| Crystal | Space group | Case | Theory | Remark | Result |
|---|---|---|---|---|---|
| Ni5RhPt4 | P4/mmm | - | ML-r²SCAN | - | G 103 GPa |
| Bi2MgO6(100)/ZnP2(001) heterointerface | - | - | ML-r2SCAN+rVV10 with HSE06 band edges | - | valence band offset ΔEv (positive if lower in ZnP2) -1.24 eV |
| Y12P6Ir2Au3O42 | C2 | - | ML-r2SCAN+rVV10 | - | effective mass of electrons 15.4 m_e |
| bismuth (Bi) | R-3m | Ru at infinite dilution | ML-r2SCAN+rVV10 | - | enthalpy of solution from the pure element 2.42 eV |
| Cu(110)/monolayer SnSe2 contact | - | - | ML-r2SCAN+rVV10 | - | work per unit area to rigidly separate the interface 3.69 J/m2 |
| B5PS(11-20) | P6_3mc | - | ML-r2SCAN+rVV10 | - | IP 5.50 eV |
| La2MgSi3(113) | Fmmm | - | ML-r²SCAN | - | surface formation energy 0.96 J/m2 |
| LaPt5/H-terminated diamond(111) | - | - | ML-r2SCAN with HSE06 band edges | this method failed a lab check | barrier height ΦBn 4.15 eV |
| BaCdK2S2F2 | P4mm | - | ML-r²SCAN | - | static εr 9.9 |
| SrSnxTi1−xO3 (x = 0.25)/BaxPb1−xTiO3 (x = 0.5) heterostructure, coherently strained to (001)-oriented KTa0.75Nb0.25O3 | - | - | an ML model of a dielectric-dependent hybrid+SOC | this method failed a lab check | conduction band offset ΔEc (positive if lower in SrSn0.25Ti0.75O3) -0.24 eV |
| CsNaLiSb | R-3m | - | ML-r2SCAN+rVV10 | - | formation energy -0.62 eV atom⁻¹ |
| PdCu/ZnS(110) | - | - | ML-r²SCAN | - | interfacial energy 0.97 J/m2 |